Learned estimates of DFT results for known or invented materials

1. Ba₂CaBi₂ [Cmc2₁], Bi vacancy (VBi): ML-HSE06 (remark: further charges may be stable) donor level (+/0) above Ev 1.32 eV
2. Nb₃Ge contact on AlGaN₂(0001): ML-r2SCAN interface energy E_int 0.70 J m-2
3. platinum disulfide [P2₁/c]: ML-r2SCAN and PBEsol+U static k value 12.8
4. interface of Ba₀.₅Ca₀.₅Hf₀.₂₅Ti₀.₇₅O₃ with KTaₓNb₁₋ₓO₃ (x = 0.5) on a (001) Y₀.₅Bi₀.₅Sc₀.₂₅Lu₀.₇₅O₃ substrate: an ML model of a dielectric-dependent hybrid + SOC (remark: this method failed a lab check) conduction band offset ΔEc (positive if lower in the first layer) -0.35 eV
5. Na₃SbO₃ [I-43m], O vacancy (VO): ML-r2SCAN with HSE06 band edges (remark: further charges may be stable) acceptor ionization energy (0/-) 3.71 eV
6. (10-10) Y₅Tl₂Al₃Sn surface [P-6m2]: ML-RPBE E_ads(H) from RPBE -0.65 eV
7. a-Si$_{24.52}$Ta$_{7.1}$Al$_{0.65}$O$_{67.74}$: ML-r2SCAN (remark: a learned potential made the glass) estimated bandgap with tail states 4.14 eV
8. a-Ti₀.₃₄As₀.₂₃Se₀.₄₃: ML-r2SCAN+rVV10 (remark: a learned potential made the glass) density 4.62 g/cc